Task: estimate the ML-r2SCAN+rVV10 result for Ge9 H13 N1 O5 [P-1, #2].
Answer: mh* 2.91 m_e

Q: What does ML-DFT (r2SCAN) give for Al3 Co1 Mn1 Pt5 [R3m, #160]?
A: The modulus of elasticity in shear is 68 GPa.

Task: estimate the ML-DFT (r2SCAN) result for an Ag1 Hf1 Rb1 Te3(0001) slab [R3m, #160] (from the bulk band edges).
Answer: valence band maximum below the vacuum level 1.79 eV

Q: What does ML-DFT (r2SCAN) give for a-SiO2 with a crystalline Pt3Ti overlayer (remark: a learned potential made the glass)?
A: The ideal work of separation with unrelaxed surfaces is 1.40 J m-2.

Task: estimate the ML-r2SCAN+U result for Ba1 F6 Mo1 [R-3, #148].
Answer: mh* 18.8 m_e

Task: estimate the ML-r2SCAN+rVV10 with HSE06 band edges result for HoNiSb(110) on a hexagonal MoTe2(0001) substrate (remark: 4f levels left out).
Answer: VBO (HoNiSb − MoTe2) 0.77 eV

Task: estimate the ML-r2SCAN+rVV10 result for a LaCuO3(11-20)/NdS(100) junction (remark: this method failed a lab check).
Answer: work per unit area to separate the interface into two free surfaces 4.41 J m-2

Q: What does ML-r2SCAN with hybrid band edges give for a-La0.8Ga0.2O1.5 in contact with 1L-MoSe2 (remark: a learned potential made the glass; this method failed a lab check)?
A: The conduction-band offset ΔEc (La0.8Ga0.2O1.5 relative to MoSe2) is 3.16 eV.